formula & space group & case & functional & remark & result \\
\hline
La$_2$O$_3$(0001) [P$\bar{3}$m1]/Ba$_2$SnO$_4$(001) [I4/mmm] & - & - & ML-r²SCAN+rVV10 with HSE06 band edges & - & VBO (La$_2$O$_3$ − Ba$_2$SnO$_4$) -0.05 eV \\
BeGeP2 & I-42d & (112) surface & ML-r2SCAN & - & specific surface energy 1.22 J/m² \\
solid solution of indium in aluminum at a temperature of 800 K & - & - & ML-r2SCAN & - & Gibbs energy of GB segregation -0.50 eV \\
non-crystalline 55.6Al$_2$O$_3$·29.6La$_2$O$_3$·14.8SiO$_2$ & - & - & ML-r2SCAN & a learned potential made the glass & energy of formation per atom -3.33 eV atom⁻¹ \\
LaCu$_2$Cs$_2$(310) slab & C2/m, #12 & - & ML-r²SCAN+rVV10 & - & specific surface energy 0.26 J/m² \\
CdFe2Te4 & I-42m & - & ML-r2SCAN & - & electron band mass 2.20 m0 \\
ZnSe(110) [F$\bar{4}$3m]/Ca$_4$As$_2$O(001) [I4/mmm] & - & - & ML-r²SCAN+rVV10 with HSE06 band edges & - & VBO (ZnSe − Ca$_4$As$_2$O) -0.85 eV \\
Sn$_{0.6}$Sm$_{0.4}$O$_{1.8}$/GaN & - & - & ML-r²SCAN with hybrid band edges & a learned potential made the glass; this method failed a lab check; 4f levels left out & ΔE$_c$ (barrier for electrons) -0.39 eV \\
Li$_3$Zn & I4/mmm, #139 & - & ML-PBEsol & - & bulk resistivity at room temperature 11.7 μΩ·cm \\
TaVGa$_2$Se$_8$ & Fmmm, #69 & - & ML-r²SCAN+rVV10 & - & predicted bandgap energy 0.00 eV \\
C$_{17}$H$_{15}$NO$_4$S & P$\bar{1}$, #2 & - & ML-r²SCAN+rVV10 & - & effective hole mass 10.5 m0 \\
Ta$_4$PtAl & P4/mcc, #124 & - & ML-r2SCAN & - & Drude plasma energy ħΩ_p 2.70 eV \\